Machine-learning estimates for known or invented materials (not simulated directly).

We ran ML-HSE06+D3 on Ga2Mg3O3N2 (R3m) and found that its formation enthalpy is -1.85 eV/atom.
When C14H10FNO2 (P-1) is calculated with ML-r2SCAN+rVV10, the formation enthalpy is -0.19 eV/atom.
When In2PdMg5 (I4/mmm) is calculated with ML-r2SCAN meta-GGA, the formation enthalpy is -0.24 eV/atom.
We ran ML-r2SCAN meta-GGA on Ir5Rh6Pt (C2/m) and found that its formation enthalpy is 0.00 eV/atom.
When La3PdBi5 (P63/mcm) is calculated with ML-r2SCAN meta-GGA, the formation enthalpy is -0.90 eV/atom.
When Pt4YSr2Si3 (P-4m2) is calculated with ML-r2SCAN meta-GGA, the formation enthalpy is -1.01 eV/atom.
When Mo5Zn2Te12 (Fmm2) is calculated with ML-r2SCAN+rVV10, the formation enthalpy is -0.30 eV/atom.
When In6Tl2ZrY5 (R3) is calculated with ML-r2SCAN meta-GGA, the formation enthalpy is -0.52 eV/atom.
We ran ML-r2SCAN meta-GGA on YIr4Ge6 (I-42m) and found that its formation enthalpy is -0.54 eV/atom.
When PdRu3Ti4 (Pmmm) is calculated with ML-r2SCAN meta-GGA, the formation enthalpy is -0.70 eV/atom.
We ran ML-r2SCAN meta-GGA on Pt9V2Ta (P4/mmm) and found that its formation enthalpy is -0.60 eV/atom.
We ran ML-r2SCAN meta-GGA on TiGaBa3N4 (Pnna) and found that its formation enthalpy is -1.03 eV/atom.
We ran ML-r2SCAN meta-GGA on Pd12NbSc3 (P4/mmm) and found that its formation enthalpy is -0.78 eV/atom.
We ran ML-r2SCAN meta-GGA on Ag2Pd6B (Pmmn) and found that its formation enthalpy is -0.16 eV/atom.
We ran ML-r2SCAN meta-GGA on Sr6Pt(CN2)2N3 (P21212) and found that its formation enthalpy is -0.87 eV/atom.
When Ta2Fe4ZnSi (P4/mmm) is calculated with ML-HSE06 hybrid DFT, the formation enthalpy is -0.22 eV/atom.